# A fitted model's guesses for real and hypothetical materials

Ca0.5Pb0.5Zr0.75Sn0.25O3/AgTaO3 grown on LaScO3(001)
functional: an ML model of a dielectric-dependent hybrid+SOC
remark: this method failed a lab check
hole barrier from Ca0.5Pb0.5Zr0.75Sn0.25O3 into AgTaO3: 0.32 eV

Pd2Si3 (001) [Pnma]
functional: ML-r2SCAN meta-GGA
E_vac − EF: 4.66 eV

P-6m2 WN(10-10) on I4/mmm Ba2HfS4(001)
functional: ML-r2SCAN+rVV10 with HSE06 band edges
remark: this method failed a lab check
electron barrier height: -0.18 eV

glassy Ge25Sb14Se61
functional: ML-r2SCAN+D3
remark: a learned potential made the glass
estimated band gap excluding tail states: 1.64 eV

Ta12O29(SeO4) [Pbam]
functional: ML-r2SCAN meta-GGA
hole effective mass: 5.1 m_e

Al2CaNi3 (001) [P4mm]
functional: an ML model of the study of adsorption in HSE06 (starting from r2SCAN's structures)
HSE06-calculated hydrogen adsorption energy ΔE_H: -0.64 eV

largely disordered Pt3La gate electrode on a-Al2O3
functional: ML-r2SCAN meta-GGA
remark: a learned potential made the glass
rigid work of separation: 2.53 J/m^2

FeMn2NbO6 [R3]
functional: ML-r2SCAN+U
hole effective mass: 6.2 m_e

Ho2HgPb3 [Amm2], neutral Pb vacancy, Pb-rich
functional: ML-r2SCAN meta-GGA
formation enthalpy: 0.71 eV

Ga4Pb4S12Sn [P-421c]
functional: ML-r2SCAN meta-GGA
hole effective mass: 2.89 m_e

O12PbSn5 [Cmmm], vacancy-mediated O self-diffusion, ion charge: -2, path: the easiest
functional: ML-HSE06 on a learned potential's paths
migration energy barrier: 1.25 eV

AuGeSc6Y2 [C2/m]
functional: ML-r2SCAN meta-GGA
unscreened plasma frequency: 1.58 eV